Surrogate-model predictions

compound	theory	work of separation [J/m²]
α2-Ti3Al (0001)/β-Mo2N (001)	surrogate r2SCAN+rVV10	4.1
tetragonal Bi2O2Se (112)/orthorhombic Ag2BaSnS4 (010)	surrogate r2SCAN+rVV10	0.4